crystal & space group & system & theory & remark & (0/-) thermodynamic transition level above the valence band edge [eV] \\
\hline
SrCaSn & Pnma & Na on Ca's site & ML-r2SCAN with HSE06 band edges & further charges may be stable & 0.00 \\
silica & C2/c, no. 15 & substitutional nitrogen on the oxygen site & ML-DFT-HSE06 & further charges may be stable & 3.60 \\
Al$_{7}$Zn$_{2}$Ga$_{7}$AsP$_{15}$ & P$\bar{4}$m2, no. 115 & phosphorus-on-aluminum antisite & ML-DFT-HSE06 & further charges may be stable & 1.70 \\
SrTe$_{3}$ & P$\bar{4}$2$_{1}$m, no. 113 & substitutional bromine on the tellurium site & ML-DFT-HSE06 & further charges may be stable & 1.08 \\
Na4MoSe5 & I4 & Sb on Se's site & ML-DD-RSH-CAM & further charges may be stable & 1.11 \\
BaSbO$_{2}$Cl & Cmcm, no. 63 & substitutional potassium on the barium site & ML-r2SCAN with HSE06 band edges & further charges may be stable & 0.81 \\
Ti$_{2}$Ir$_{2}$BiAs & Pm, no. 6 & substitutional germanium on the arsenic site & ML-DFT-HSE06 & further charges may be stable & 0.02 \\
ZnTiO3 & R3c & Ti on Zn's site & ML-r2SCAN with HSE06 band edges & further charges may be stable & 4.04 \\
BiIrSe & P213 & N on Se's site & ML-r2SCAN with HSE06 band edges & further charges may be stable & 0.70 \\
K$_{3}$BP$_{2}$ & P4/nmm, no. 129 & substitutional silicon on the boron site & ML-r2SCAN+rVV10 with HSE06 band edges & further charges may be stable & 1.49 \\
BiAs$_{3}$O$_{9}$ & P$\bar{3}$m1, no. 164 & substitutional vanadium on the bismuth site & ML-DFT-HSE06 & further charges may be stable & 2.97 \\
ScOCl & P4/nmm & interstitial Sc & ML-DFT-HSE06 & further charges may be stable & 5.57 \\
Li2O & Fm-3m & N on O's site & ML-r2SCAN with HSE06 band edges & further charges may be stable & 3.12 \\
InGa2Te3 & C2/m & N on Te's site & ML-DFT-HSE06 & further charges may be stable & 0.17 \\
InGa$_{7}$N$_{8}$ & Cm, no. 8 & substitutional oxygen on the nitrogen site & ML-DFT-HSE06 & further charges may be stable & 3.00 \\
NaGaSeS & Cc, no. 9 & sulfur vacancy & ML-r2SCAN with HSE06 band edges & further charges may be stable & 2.68 \\